Neural-network predictions for materials that may not exist

ML-r²SCAN with HSE06 band edges predicts that a native oxygen interstitial in monoclinic Y2SiO5 in C2/c (remark: further charges may be stable) has a transition level above valence band (+1/0) of 1.1 eV.